Estimated by a model fitted to DFT

With estimated HSE06, we obtain for the La_Ge substitutional defect adjacent to a single Na interstitial in quartz-type GeO2 (remark: shallow levels aren't counted) a transition level above valence band (+1/0) of 1.36 eV.
Calculations on the nearest-neighbour pair of Sc substituting for Hf and one Cu atom in place of a host Hf atom in polar orthorhombic HfO2 with ML-HSE06 (remark: shallow levels aren't counted) yield a transition level above valence band (+2/+1) of 0.47 eV.
Calculations on a nearest-neighbor pair of an extra, interstitial N atom and a Co_i interstitial in α-Al2O3 with estimated HSE06 (remark: shallow levels aren't counted) yield a ε(+2/+1) − E_V of 2.72 eV.
With ML-predicted HSE06, we obtain for one Nb atom in place of a host B atom with the W-on-B substitution as its nearest neighbour in hexagonal BN (remark: shallow levels aren't counted) a +4/+3 charge-state transition energy above the VBM of 0.62 eV.
With surrogate HSE06, we obtain for the Y_Ga-Cr_i pair in alpha-GaN (remark: shallow levels aren't counted) a ε(+3/+2) above the valence band maximum of 0.58 eV.
Calculations on the Ti_Al-C_i pair in 2H-AlN with surrogate HSE06 (remark: shallow levels aren't counted) yield a ε(0/-1) referenced to the valence band edge of 3.14 eV.
Calculations on one Y atom in place of a host Ti atom next to the Ge_Ti substitutional defect in anatase TiO2 with ML-predicted HSE06 (remark: shallow levels aren't counted) yield an energy of the 0/-1 transition above the valence band top of 1.04 eV.
With ML-estimated HSE06, we obtain for a complex of Sc at a site normally held by Zn and C on the S sublattice at nearest-neighbour separation in zinc-blende ZnS (remark: shallow levels aren't counted) a +1/0 ionization level above the VBM of 0.51 eV.
Calculations on interstitial Fe and interstitial Mn on neighbouring sites in 4H-SiC with ML-HSE06 (remark: shallow levels aren't counted) yield a +1/0 charge-state transition energy above the VBM of 2.28 eV.
Calculations on Na at an interstitial site as a nearest neighbour of Sr occupying one In site in c-In2O3 with ML-estimated HSE06 (remark: shallow levels aren't counted) yield a +1/0 level, VBM-referenced of 0.35 eV.
With ML-HSE06, we obtain for Ni at an interstitial site directly beside the Fe_i defect in silicon (remark: shallow levels aren't counted) a transition level above valence band (+1/0) of 0.74 eV.
Calculations on a complex of Al in place of one Ga atom and Sb replacing a Ga atom in β-Ga2O3 with ML-estimated HSE06 (remark: shallow levels aren't counted) yield a +2/0 thermodynamic level (from VBM) of 3.39 eV.